Machine-learning estimates, not calculations

We ran estimated r2SCAN+rVV10 on a film of Ti5Si4(001) [P41212] on PtCoO2(11-20) [R-3m] and found that its work of separation is 4.1 J/m².